| formula | method | remark | Young's modulus [GPa] |
|---|---|---|---|
| amorphous Hf44Si30Fe26 oxide | ML-r²SCAN+rVV10 | a learned potential made the glass | 101 |
| amorphous Ta64H36 at 2.653 g/cm³ | ML-r²SCAN+rVV10 | a learned potential made the glass | 240 |